Estimates for ideal, clean interfaces

compound  method  work of separation [J/m²]
hexagonal ZrNi3(0001) covered by hexagonal Ta4AlC3(0001)  ML-estimated r²SCAN+rVV10  4.73